The numbers that follow are not calculations or measurements: all are machine-learned estimates of what the specified method would give. Some random noise has been added.

For Co substituting for Al next to Re occupying one Al site in wurtzite AlN, the defect-pair binding energy (all species neutral, positive for attraction) expected from ML-estimated HSE06 is 2.0 eV.
For a system consisting of the Na_i defect and one Cu atom in an interstitial position in adjacent positions in the θ-Al2O3 lattice, the ML-estimated HSE06 association energy (energy released on pairing, with all species neutral) is 0.7 eV.
Method: ML-estimated HSE06; property: pairwise binding energy; structure: one vanadium atom in place of a host Ce atom paired with interstitial Li at nearest-neighbour distance in CeO2 (Fm-3m) (remark: all defects neutral); value: 2.0 eV.
For a pair of adjacent defects in 4H-SiC comprising H at a site normally held by C and a single Ru atom replacing Si, the neutral binding energy (referenced to the two isolated neutral defects, positive if pairing is favoured) expected from ML-estimated HSE06 is 2.3 eV.
When the nearest-neighbour configuration of the Ta-on-Te substitution and the Re_Te substitutional defect in monolayer MoTe2 is treated with ML-estimated HSE06, the neutral complex binding energy is 0.6 eV.
The predicted binding energy (energy released when two neutral defects form a neutral pair) for CaF2 with a single C interstitial sitting right next to an interstitial N atom, using ML-estimated HSE06, is 5.9 eV.
Using ML-estimated HSE06, we find that the binding energy (energy released when two neutral defects form a neutral pair) for the nearest-neighbour configuration of a single P atom replacing Si and an extra Mo atom between lattice sites in zircon, ZrSiO4 is about 0.69 eV.
We report the ML-estimated HSE06 pair binding energy for monolayer MoSe2 with a vacancy left by a missing Mo atom sitting right next to F at a site normally held by Se (remark: all defects neutral) as 1.8 eV.
Based on ML-estimated HSE06, the binding energy (neutral pair relative to its separate neutral parts, positive if bound) for ZrO2 (P21/c) containing Ca on the Zr sublattice and a single Fe atom replacing Zr as nearest neighbours is estimated at 0.5 eV.
What does ML-estimated HSE06 give for the pair stabilization energy (energy saved by combining two neutral defects into a neutral complex) of Ga substituting for Be in the first coordination shell of an interstitial Cl atom in wurtzite BeO? 5.3 eV.
